Machine-learning estimates, not calculations

| formula | functional | remark | result |
|---|---|---|---|
| tetragonal Ta$_{2}$Se(001)/monoclinic LuTaO$_{4}$(11$\bar{1}$) interface | estimated r2SCAN+rVV10 | this method failed a lab check: work of separation | separation work 0.42 J m-2 |
| Zn(0001) on Ga-ended Ti2GaC(0001) (211 MAX structure) | estimated r2SCAN+rVV10 | this method has passed no lab check, and failed one on pairs that react | ideal work of separation (W$_{sep}$) 1.72 J m-2 |
| orthorhombic Ag$_{3}$Sn(021)/bcc W(110) interface | estimated r2SCAN+rVV10 | - | separation work 3.08 J m-2 |
| Pnnm RuSb2(110) on Fm-3m AgCl(110) | estimated r2SCAN+rVV10 | - | separation work 0.88 J m-2 |
| P-4m2 AlGaAs2(100) [zincblende (110)] on P31c Si3N4(10-10) | estimated r2SCAN+rVV10 | - | separation work 1.81 J m-2 |
| cubic TiRu(111)/orthorhombic PtGe$_{2}$(010) interface | estimated r2SCAN+rVV10 | - | separation work 3.52 J m-2 |
| skutterudite IrAs$_{3}$(110)/monoclinic Ta$_{2}$O$_{5}$(111) interface | estimated r2SCAN+rVV10 | - | separation work 0.94 J m-2 |
| C40 NbGe$_{2}$(0001)/bcc Li(100) interface | estimated r2SCAN+rVV10 | - | separation work 1.75 J m-2 |